Surrogate-model predictions

Within ML-estimated HSE06, a nearest-neighbor Ag(Hf)–Kᵢ pair in monoclinic hafnium oxide in P2₁/c is found to have a binding energy (positive if they attract) (Fermi level at the host's own trapped hole's level) of 0.24 eV.
Within ML-predicted HSE06, La on In's site next to La on In's site in zinc-blende InP in F-43m is found to have a binding energy (positive if they attract) (between neutral defects) of -0.07 eV.